Estimates for ideal, clean interfaces

Task: estimate the ML-estimated r2SCAN+rVV10 result for MgB₂(0001) deposited on ScB₂(0001).
Answer: work of separation per unit area 7.18 J/m^2